Machine-learning estimates, not calculations

At the ML-predicted r2SCAN+rVV10 level, a film of CsCl-type YbIn(110) on rhombohedral LaAlO3(10-14) (remark: this method failed a lab check: work of separation) shows a work of separation of 1.7 J/m².
According to ML-predicted r2SCAN+rVV10, a film of hexagonal NbB2(11-20) on cubic La(111) has a work of separation of 3.39 J/m².
At the ML-predicted r2SCAN+rVV10 level, P3121 BaZnO2(10-10) on P4/nbm BaAl2Te4(100) shows a work of separation of 0.68 J/m².
At the ML-predicted r2SCAN+rVV10 level, Cmcm BaZnOS(110) on R-3m Th3N4(0001) shows a work of separation of 1.66 J/m².
According to ML-predicted r2SCAN+rVV10, a film of tetragonal Cu2HgGeS4(001) on mullite-type Bi2Al4O9(001) has a work of separation of 0.53 J/m².
At the ML-predicted r2SCAN+rVV10 level, a film of half-Heusler NdPdBi(110) on tetragonal Si3Ge(112) [diamond structure (110)] shows a work of separation of 1.86 J/m².
At the ML-predicted r2SCAN+rVV10 level, a film of cubic Ti2C(100) on orthorhombic BaAg2(112) shows a work of separation of 1.78 J/m².
According to ML-predicted r2SCAN+rVV10, a film of orthorhombic CaSc2O4(100) on hexagonal MoTe2(0001) has a work of separation of 0.37 J/m².